# Surrogate-model predictions (not first-principles results)

According to ML-r²SCAN, Ta64N36 glass (remark: a learned potential made the glass; the modulus is about 15% above a fully relaxed glass's) has a modulus of elasticity of 234 GPa.